Predictions of a model fitted to DFT for known or invented materials

We ran an ML model of the study of adsorption in HSE06+D4 (starting from r²SCAN+rVV10's structures) on Sn2MoZn (111) (Fm-3m) and found that its adsorption energy of S by HSE06+D4 is -1.4 eV.
When Cu2SnTeSe2 (101) (Imm2) is calculated with ML-BEEF-vdW, on RPBE's structures, the adsorption energy of H by BEEF-vdW is 0.0 eV.